Estimates for ideal, clean interfaces

hexagonal Co(10$\bar{1}$0) on Cr(111) by ML-predicted r²SCAN+rVV10 => W$_{sep}$ 4.33 J/m2
Ag(111) on ZrSi(010) by ML-predicted r²SCAN+rVV10 => W$_{sep}$ 2.09 J/m2